These calculated values have been blurred a little, so none is exact.

In the approximate r2SCAN meta-GGA description of P substituting for Ge at the interface between GaAs and the Ge(110) substrate (1.46×10¹⁴ per cm²), the segregation energy (from the interior of Ge) is about -0.13 eV.
In approximate r2SCAN meta-GGA, the lowest energy found relative to the nearest pair (charge -2, 5.68 Å apart) associated with the Al-Al pair (Al(Ge)–Al(Ge)) in diamond-cubic germanium is about -0.6 eV.
Method: approximate r2SCAN meta-GGA; property: transition level above valence band (0/-2); structure: La on Hf's site next to interstitial H in monoclinic HfO2 (P21/c); value: about 3.25 eV.
The approximate r2SCAN (VASP, relaxed) value of the segregation energy from the bulk for Ga in a void of the film (site 1, with 1 Ti, 3 Ge and 1 Si as neighbours) at a contact of amorphous Ti0.50(Si,Ge)0.50 on Si0.5Ge0.5, sample 11 is about -0.10 eV.
With approximate r2SCAN with HSE06 band edges, the electron barrier for Ir2P in contact with 4H-SiC(0001) (remark: this method failed its lab check) is about 1.67 eV.
Here the metastable transition level below conduction band (+2/+1) for the H-O pair (H(i)–O(N)) in β-trisilicon tetranitride is given by approximate HSE06 hybrid DFT as about 1.7 eV.
We report the approximate r2SCAN+rVV10 with HSE06 band edges valence offset (film less substrate) for monoclinic CuNbO3(110) grown on orthorhombic Rb2S5(001) as 0.00 eV.
Based on approximate r2SCAN+rVV10, the work of separation for Pnma YScO3(001) on Cmc21 Sr2Nb2O7(010) is estimated at 1.49 J/m².
If approximate HSE06 hybrid DFT is used for the H-S pair (H(i)–S(O)) in baddeleyite-type hafnium dioxide (remark: a level of S_O–H_i may be missing), the resulting binding energy (positive if they attract) (between neutral defects) is about 0.4 eV.
For reference, the approximate r2SCAN meta-GGA migration barrier (along [0 0 1]) for interstitial Mg (Mg(i)) diffusion in zircon-type hafnium(IV) silicate (q=+2) is about 0.4 eV.
